ML-r2SCAN+rVV10 predicts that C$_{11}$H$_{14}$Cl$_3$NO$_6$ (space group P2$_1$) has an electron effective mass m* of 10 m0.
ML-r2SCAN+rVV10 predicts that HgC$_4$N$_2$H$_4$Br$_2$ (space group C2/m) has an electron effective mass m* of 1.9 m0.
ML-r2SCAN meta-GGA predicts that ZnIn2O2S2 (space group C2) has an electron effective mass m* of 0.19 m0.
ML-r2SCAN meta-GGA predicts that TlSc(CO$_3$)$_2$ (space group C2/c) has an electron effective mass m* of 1.9 m0.
ML-r2SCAN+rVV10 predicts that ordered W$_{0.5}$Mo$_{0.5}$S$_4$ (space group P$\bar{1}$) has an electron effective mass m* of 1.6 m0.
ML-r2SCAN+U gives ZnMn$_2$GaO$_6$ (space group P1) an electron effective mass m* of 1.3 m0.
ML-r2SCAN meta-GGA predicts that CuIn$_2$Si$_2$N$_5$ (space group Aea2) has an electron effective mass m* of 0.3 m0.
ML-r2SCAN meta-GGA predicts that Li4RhOsO6 (space group C2) has an electron effective mass m* of 6 m0.